Estimates, from a fitted model

# ML-estimated stiffness coefficient C11 [gigapascals]; ML-estimated thermal conductivity [W/(cm K)]
K3Ag0.2Na0.8Cr2O8: 53 0.014
Bi0.42N0.58: 110 0.053
RbCa12TcIr2O20: 140 0.024
Fe0.94Cu0.06: 210 0.60
BAuN2: 150 0.20
Ag0.95Cs0.05F: 80 0.011
NaZrCl5: 24 0.010
CaCrTe4: 66 0.017